Neural-network predictions for materials that may not exist (not first-principles results).

When V2Ca3O7 (Cm) is calculated with ML-r²SCAN+U, the electron effective mass is 2.5 electron masses.